# Approximate values from a learned model for materials that may not exist

compound & symmetry & functional & conduction-band density-of-states effective mass [m₀] \\
\hline
Si2H2Se3 & #169 & ML-DFT (r2SCAN) & 1.66 \\
SrZn30MnO32 & #123 & ML-r2SCAN+U & 0.205 \\
MgFe2GeO6 & #15 & ML-DFT (r2SCAN) & 10.3 \\
RbK4CuO2Se & P4/mmm & ML-r2SCAN+rVV10 & 0.84 \\
Mg4Ti2In3Bi3Te8S8 & #166 & ML-DFT (r2SCAN) & 2.21 \\
ZnGa2ON2 & P21/m & ML-r2SCAN+U & 0.197 \\
Cs2Sc2In2O7 & #162 & ML-DFT (r2SCAN) & 0.46 \\
C4H14MoN2S4 & #2 & ML-r2SCAN+rVV10 & 6.6 \\